Rough figures, taken from calculations and perturbed at random

wurtzite ZnO, F at a site normally held by O with Li substituting for Zn as its nearest neighbour by approximate HSE06 (remark: a level of Li_Zn(0) may be missing; Li_Zn probably holds its hole too weakly here) → charge-neutral pair binding energy 3.36 eV
polar orthorhombic HfO2, Sr_Hf-Y_Hf pair by approximate HSE06 (remark: the host may rearrange around Sr_Hf–Y_Hf(+2); the host may rearrange around Sr_Hf(+2)) → fixed-charge binding energy (q = +2) 0.52 eV
bixbyite Sc2O3, substitutional fluorine on the oxygen sublattice by approximate HSE06 → transition level for +1/0 relative to the VBM 5.21 eV
ZrO2 (P42/nmc), +1 state of the Li interstitial, tetragonal by approximate r2SCAN (remark: The r2SCAN search in the smaller supercell gave a path whose top lies 1.9 eV above this path's highest saddle in that same cell; r2SCAN's barrier changed by +1.64 eV from the smaller supercell to the larger, so it may not be converged in the cell's size; With this defect the whole of the smaller supercell can distort from the tetragonal structure, and fall in r2SCAN by 0.6 eV) → activation energy for migration (in all three dimensions) 2.58 eV
4H-SiC, complex of Be at a site normally held by Si and an extra O atom between lattice sites at nearest-neighbour separation by approximate HSE06 (remark: Be_Si–O_i can rearrange into a lower defect) → transition level for 0/-1 relative to the VBM 1.38 eV
LiTaO3 (R3c), +4 state of the interstitial Zr atom, rhombohedral by approximate r2SCAN (remark: The r2SCAN search in the smaller supercell gave a path whose top lies 0.2 eV above this path's highest saddle in that same cell; In r2SCAN the search met a form with two or more host atoms on other elements' sites, 1.7 eV under the path's top) → migration barrier (in all three dimensions) 4.09 eV
sapphire (Al2O3), substitutional Ge on the Al sublattice paired with Zr at an Al site by approximate HSE06 → binding energy in the neutral charge state 2.35 eV
C-type Y2O3, F at a site normally held by O paired with the Hf_Y substitutional defect at nearest-neighbour distance by approximate HSE06 → binding energy (positive if they attract) (F_O(-1) + Hf_Y(0) → F_O–Hf_Y(-1)) -0.03 eV
zinc-blende InP, N_P + V_P complex in charge state +1 by approximate r2SCAN → energy barrier for diffusion (excluding formation) (in all three dimensions) 2.49 eV
ZrSiO4 (I41/amd), F replacing an O atom paired with a Si vacancy by approximate HSE06 (remark: F_O–v_Si can rearrange into a lower defect; v_Si can rearrange into a lower defect) → reaction energy gain for F_O(+1) + v_Si(-4) → F_O–v_Si(-3) 3.18 eV
zinc-blende SiGe, single Sb atom replacing Si immediately neighbouring an empty Ge lattice site, an ordered alloy by approximate HSE06 (remark: Sb_Si–v_Ge(-2) can rearrange into a lower defect; Sb_Si–v_Ge can rearrange into a lower defect; v_Ge(-3) can rearrange into a lower defect) → binding energy (attraction positive) for Sb_Si(+1) + v_Ge(-3) → Sb_Si–v_Ge(-2) 1.97 eV
wurtzite GaN, Mg at a site normally held by Ga in the first coordination shell of Zn substituting for Ga by approximate HSE06 → ε(0/-1) above the valence band maximum 0.3 eV
diamond cubic Si, first-neighbour pair formed by substitutional Al on the Si site and the Ga-on-Si substitution by approximate HSE06 → binding energy (positive if they attract) (Al_Si(-1) + Ga_Si(-1) + h⁺ → Al_Si–Ga_Si(-1)) 0.27 eV
rock-salt MgO, nearest-neighbour configuration of the Li_Mg substitutional defect and an empty O lattice site by approximate HSE06 → transition level above valence band (+1/0) 3.42 eV
bixbyite In2O3 (Ia-3), nearest-neighbor pair of Si replacing an In atom and a Ga_In substitution by approximate HSE06 → binding energy evaluated at mid-gap 0.08 eV
rutile SnO2 (P42/mnm), complex of a Ta_Sn substitution and a H interstitial by approximate HSE06 → pair binding energy at total charge +2 -0.13 eV
orthorhombic Si2N2O, complex of fluorine at an oxygen site and a missing silicon atom by approximate HSE06 (remark: the host may rearrange around v_Si(-2); v_Si can rearrange into a lower defect) → binding energy of the -1 complex 3.67 eV
cuprite Cu2O, diffusing Zn interstitials [+2] by approximate r2SCAN (remark: In r2SCAN a form with the displaced host atom further from the guest, or the host further rearranged, lies up to 0.1 eV below the lowest compact form; The lowest form's or the saddle's largest moves, in the smaller cell and then in HSE06, add up to over 0.8 Å, so HSE06's value is less sure) → migration barrier (in all three dimensions) 0.05 eV
GaP (F-43m), +1 state of As_P–V_P pair, zinc-blende by approximate HSE06 → activation energy for migration (in all three dimensions) 2.72 eV
wurtzite AlN, Al-site Zr with an adjacent Al vacancy [-2] by approximate HSE06 → kinetic barrier to long-range diffusion (in all three dimensions) 2.58 eV
litharge-type SnO, first-neighbour pair formed by substitutional K on the Sn site and a single Sn vacancy by approximate HSE06 (remark: the host may rearrange around K_Sn–v_Sn(-1); at or just beyond a band edge in HSE06) → -1/-3 charge-state transition energy above the VBM -0.51 eV
hexagonal La2O3, Ge substituting for La paired with substitutional Zr on the La sublattice by approximate HSE06 → energy lowering upon pairing, Ge_La(+1) + Zr_La(+1) → Ge_La–Zr_La(+2) -0.18 eV
hexagonal BN, Si_B-V_N pair by approximate HSE06 (remark: Si_B–v_N(0) has rearranged away from the named sites) → complex binding energy, Si_B(0) + v_N(0) → Si_B–v_N(0) 4.09 eV
InGaAs2 (P-4m2), interstitial C diffusion, ordered zinc-blende, charge +2 by approximate r2SCAN → migration enthalpy (within the (0 0 1) plane) 1.2 eV
SiO2 (P3221), H migration by the interstitial mechanism, α-quartz, charge -1 by approximate r2SCAN → migration barrier (along [0 0 1]) 0.06 eV
LaAlO3, interstitial Br atoms carrying total charge -1, rhombohedral by approximate HSE06 → migration energy (in all three dimensions) 0.93 eV
diamond-cubic Ge (Fd-3m), S on Ge's site next to a vacancy of Ge by approximate HSE06 → binding energy (positive if they attract) (between neutral defects) 3.23 eV
bulk 2H-WSe2, Nb_W substitutional defect immediately neighbouring O at a site normally held by Se by approximate HSE06 → energy of the 0/-1 transition above the valence band top 0.18 eV
anatase TiO2, nearest-neighbor pair of a missing Ti atom and the O vacancy by approximate HSE06 (remark: the host may rearrange around v_O–v_Ti(+1)) → ε(+1/-2) above the valence band maximum 1.76 eV
HfSiO4 (I41/amd), vacancy left by a missing Si atom directly beside a single P atom replacing Si by approximate HSE06 (remark: P_Si–v_Si can rearrange into a lower defect; v_Si can rearrange into a lower defect) → energy lowering upon pairing, P_Si(+1) + v_Si(-1) → P_Si–v_Si(0) 0.62 eV
BeO (P63mc), Hf migration by the interstitial mechanism, wurtzite, charge +4 by approximate r2SCAN → diffusion barrier (within the (0 0 1) plane) 2.11 eV
C (Fd-3m), Be_C-Si_C complex by approximate HSE06 → 0/-1 ionization level above the VBM 3.61 eV